Estimated by a model fitted to DFT

{"compound": "monoclinic HfO2", "system": "In_Hf-Cr_i pair", "method": "ML-HSE06", "remark": "shallow levels aren't counted", "transition level above valence band (+3/+2) [eV]": 1.36}
{"compound": "α-Al2O3", "system": "sodium interstitial beside lithium replacing an aluminum atom", "method": "ML-estimated HSE06", "remark": "shallow levels aren't counted", "thermodynamic 0/-1 level above the valence band [eV]": 1.1}
{"compound": "4H-SiC", "system": "S_C-S_Si complex", "method": "ML-predicted HSE06", "remark": "shallow levels aren't counted", "thermodynamic +2/+1 level above the valence band [eV]": 2.31}
{"compound": "InGaZnO4", "space_group": "P2/m", "system": "substitutional As on the In site with the La-on-Zn substitution as its nearest neighbour, an ordered alloy", "method": "ML-predicted HSE06", "remark": "shallow levels aren't counted", "location of ε(+3/+1) above the valence band edge [eV]": 2.17}